We used a machine-learned model to estimate what the named method would give for every value below; these are not calculations or measurements. Some random noise has been added.

The entry for substitutional Mg placed at the Ti2N-on-Si(001) interface (remark: an idealized interface) records the surrogate r2SCAN dopant segregation energy as -2.2 eV.
In this work, the solute segregation energy (energy with the dopant at its preferred interface site less that with it in the semiconductor) for substitutional Te placed at the Nb5Si3-on-Ge(111) interface (remark: an idealized interface) at the surrogate r2SCAN level is about -2.5 eV.
The best-site segregation energy for the N interstitial sitting between the amorphous Sc0.9Al0.1O1.5 film and the Si(001) surface (remark: an idealized interface; a learned potential made the glass), according to surrogate r2SCAN, is -2.4 eV.
Evaluating the segregation energy (energy change on moving the dopant from inside the semiconductor to its most stable interface site) for a single Al interstitial where TaC meets Ge(110) (remark: an idealized interface) with surrogate r2SCAN gives about -3.2 eV.
Q: What is the surrogate r2SCAN energy of segregation (dopant at the optimal interface site minus dopant in the semiconductor) for interstitial vanadium at the interface between Lu5Si3 and Ge(001) (remark: an idealized interface)? A: about -3.2 eV.
In the surrogate r2SCAN description of a single Na interstitial at the Si(001) face beneath a layer of amorphous Al0.6Si0.4O1.7 (remark: an idealized interface; a learned potential made the glass), the interface segregation energy (referenced to the dopant inside the semiconductor, negative if the best interface site attracts it) is -3.6 eV.
In surrogate r2SCAN, the interface segregation energy (lowest-energy interface site minus semiconductor bulk site) associated with the TaC/Si(110) interface with one H atom in an interstitial position (remark: an idealized interface) is -1.46 eV.
For an extra S atom between lattice sites at the plane of contact between Zn (hcp) and Ge(001) (remark: an idealized interface), the segregation energy (energy change on moving the dopant from inside the semiconductor to its most stable interface site) expected from surrogate r2SCAN is about -2.8 eV.
Estimated segregation energy (final minus initial energy as the dopant leaves the semiconductor interior for the best interface site) for the F interstitial placed at the Cr3Si-on-Si(110) interface (remark: an idealized interface) (surrogate r2SCAN): -1.94 eV.
Note on the Cl_i defect located at the Si(111)/Nb3Ge boundary (remark: an idealized interface): dopant segregation energy (best interface site relative to the semiconductor interior, negative if the interface is preferred) with surrogate r2SCAN is -2.2 eV.
Evaluating the solute segregation energy (energy with the dopant at its preferred interface site less that with it in the semiconductor) for PdCoO2 (delafossite) on Si(111) with interstitial Pd at the interface (remark: an idealized interface) with surrogate r2SCAN gives -0.62 eV.
This section concerns a substitutional As atom at the junction of Mo3Si and Ge(001) (remark: an idealized interface), whose interfacial segregation energy (energy at the preferred interface site, taking the semiconductor interior as zero) in surrogate r2SCAN is about -1.15 eV.
For interstitial Fe at the Si(111) face beneath a layer of Hf5Ge3 (remark: an idealized interface), surrogate r2SCAN gives the best-site segregation energy as about -2.3 eV.
Note that the surrogate r2SCAN best-site segregation energy (interface minus semiconductor interior) for an interface between ZrAg (relaxed from COD 1509569) and Si(001) containing a substitutional P atom (remark: an idealized interface) is about -1.7 eV.
For one Al atom in an interstitial position at an interface site in the Ni3Ge/Si(111) stack (remark: an idealized interface), the bulk-to-interface segregation energy at the surrogate r2SCAN level of theory is -2.6 eV.
